Estimates for ideal, clean interfaces

| Compound | Theory | Remark | Result |
|---|---|---|---|
| TiH2(112) [I4/mmm] on As2Te3(100) [C2/m] | ML-estimated r²SCAN+rVV10 | this method failed a lab check: work of separation | work of interfacial separation 0.7 J m-2 |
| I23 Bi12SiO20(100) on Fm-3m Rb2PtCl6(100) | ML-estimated r²SCAN+rVV10 | - | work of interfacial separation 0.32 J m-2 |
| FeRh(110) [Pm-3m] on CdF2(111) [Fm-3m] | ML-estimated r²SCAN+rVV10 | this method failed a lab check: work of separation | work of interfacial separation 1.24 J m-2 |
| Ti(0001) [P6_3/mmc] on K2O(111) [Fm-3m] | ML-estimated r²SCAN+rVV10 | this method failed a lab check: work of separation | work of interfacial separation 0.55 J m-2 |
| BaCeO3(001) [Pnma] on CaMg2N2(0001) [P-3m1] | ML-estimated r²SCAN+rVV10 | - | work of interfacial separation 0.98 J m-2 |
| Pm-3m Cu3Au(111) on Fm-3m Ag(111) | ML-estimated r²SCAN+rVV10 | - | work of interfacial separation 2.44 J m-2 |
| LaPb3(100) [Pm-3m] on Ag2O(110) [Pn-3m] | ML-estimated r²SCAN+rVV10 | this method failed a lab check: work of separation | work of interfacial separation 2.92 J m-2 |
| P63/mmc Nd(0001) on P4/mbm Ta3B2(110) | ML-estimated r²SCAN+rVV10 | - | work of interfacial separation 3.54 J m-2 |
| AcOBr(001) [P4/nmm] on 6H SiC(10-10) | ML-estimated r²SCAN+rVV10 | - | work of interfacial separation 0.49 J m-2 |
| Ti5Se4(100) [I4/m] on W(110) [Im-3m] | ML-estimated r²SCAN+rVV10 | - | work of interfacial separation 2.11 J m-2 |
| P-62m TaN(10-10) on Fm-3m TbTe(100) | ML-estimated r²SCAN+rVV10 | - | work of interfacial separation 2.26 J m-2 |
| CoSi(100) [P2_13] on Cu3Sn(021) [Pmmn] | ML-estimated r²SCAN+rVV10 | - | work of interfacial separation 2.39 J m-2 |
| Co2Si(001) [Pnma] on HfO2(110) [Pca2_1] | ML-estimated r²SCAN+rVV10 | this method failed a lab check: work of separation | work of interfacial separation 2.38 J m-2 |
| Ga(010) on a LaInO3(010) substrate | ML-estimated r²SCAN+rVV10 | this method failed a lab check: a work of adhesion's change between two substrates | work of separation (WoS) 2.53 J m-2 |
| P63/mmc Mg(0001) on Fd-3m LuIr2(110) | ML-estimated r²SCAN+rVV10 | - | work of interfacial separation 3.2 J m-2 |
| R-3m NaYS2(0001) on P21/m Zn3Mo2O9(001) | ML-estimated r²SCAN+rVV10 | - | work of interfacial separation 0.78 J m-2 |
| Pm-3m TmIn3(110) on P4/nmm BaHI(001) | ML-estimated r²SCAN+rVV10 | this method failed a lab check: work of separation | work of interfacial separation 0.42 J m-2 |
| RuAl(110) [Pm-3m] on ZnS(100) [F-43m] | ML-estimated r²SCAN+rVV10 | this method failed a lab check: work of separation | work of interfacial separation 2.18 J m-2 |
| K2PdCl6(111) [Fm-3m] on NiCl2(0001) [R-3m] | ML-estimated r²SCAN+rVV10 | - | work of interfacial separation 0.22 J m-2 |
| Ca(111) on a Nb-terminated NbB2(0001) substrate | ML-estimated r²SCAN+rVV10 | this method has passed no lab check, and failed one on pairs that react | work of separation (WoS) 2.15 J m-2 |
| BaSe(100) [Fm-3m] on MgF2(100) [P4_2/mnm] | ML-estimated r²SCAN+rVV10 | - | work of interfacial separation 0.54 J m-2 |
| Pd(110) [Fm-3m] on Li3NbO4(110) [I-43m] | ML-estimated r²SCAN+rVV10 | this method failed a lab check: work of separation | work of interfacial separation 0.95 J m-2 |
| Ti(10-10) [P6_3/mmc] on CaGa4O7(100) [C2/c] | ML-estimated r²SCAN+rVV10 | this method failed a lab check: work of separation | work of interfacial separation 4.05 J m-2 |
| P-6m2 ZrTe(11-20) on R-3m PdCoO2(0001) | ML-estimated r²SCAN+rVV10 | - | work of interfacial separation 3.75 J m-2 |
| Au(001) on a NbB(111) substrate | ML-estimated r²SCAN+rVV10 | this method has passed no lab check, and failed one on pairs that react | work of separation (WoS) 3.32 J m-2 |
| Ca(001) on VC(110) (rock salt structure) | ML-estimated r²SCAN+rVV10 | this method has passed no lab check, and failed one on pairs that react | work of separation (WoS) 2.94 J m-2 |
| ThRh3(100) [Pm-3m] on LaP(100) [Fm-3m] | ML-estimated r²SCAN+rVV10 | this method failed a lab check: work of separation | work of interfacial separation 3.96 J m-2 |
| P4/mmm MnPt(101) on Pnma PbCl2(101) | ML-estimated r²SCAN+rVV10 | this method failed a lab check: work of separation | work of interfacial separation 0.75 J m-2 |
| Nb2Se3(10-1) [P2_1/m] on Co(100) [Fm-3m] | ML-estimated r²SCAN+rVV10 | - | work of interfacial separation 1.68 J m-2 |
| Ti(0001) on OsB2(110) (ruthenium diboride structure) | ML-estimated r²SCAN+rVV10 | this method has passed no lab check, and failed one on pairs that react | work of separation (WoS) 5.48 J m-2 |
| P21/m Pt6Si5(001) on F-43m ZnTe(100) | ML-estimated r²SCAN+rVV10 | this method failed a lab check: work of separation | work of interfacial separation 1.28 J m-2 |
| Mo(111) [Im-3m] on TiRe(100) [Pm-3m] | ML-estimated r²SCAN+rVV10 | - | work of interfacial separation 5.82 J m-2 |